Output of a DFT surrogate (not calculations)

LaY₃Cu₂Ge₈ (Cmcm) / ML-r2SCAN / interband ε2 at 5 eV 9
Zr₇Sc₅Co₇Ag₂ (I4/mcm) / ML-r2SCAN / spin polarization ratio at the Fermi energy (absolute value) 0 %
LaNiPtGa (P-6m2) / ML-r2SCAN / worst-axis ρ0λ 20 ×10⁻¹⁶ Ω m²
ZnNi₂Ge₄Bi₆Se₃S₄ (P1̄) / ML-r2SCAN / μ0M 0.01 T
Mg₄O₃Se (P4̄m2), at 300 K / ML-r2SCAN / coherence contribution to lattice thermal conductivity in percent 1
Ti₅Ir₄Ru (P4/mmm) / ML-r2SCAN / Debye temperature 361 K
Ca₆Cu₅Ge (Cmmm) / ML-r2SCAN / DOS at the Fermi level 0.50 per eV per atom
Sr₂CaSnS₄ (Cm) / ML-r2SCAN+rVV10 shifted to the HSE06 gap / birefringence at 589 nm 0.3
Ca₂Ga₇Ge (P4̄m2) / ML-r2SCAN / B/G ratio 3.1
Pt(001) on a V-terminated cubic perovskite-structured SrVO₃(001) substrate / ML-r2SCAN+rVV10 (remark: this method failed a lab check) / work of adhesion (capped at twice the metal surface energy) 1.7 J m-2
AmCuB2H7SeO11 (P21) / ML-r2SCAN+rVV10 / ⟨ωph⟩ 826 cm^-1
ScCrF5 (Pnma) / ML-r2SCAN+U shifted to the HSE06 gap / 589 nm absorption coefficient due to k-conserving transitions 0 per μm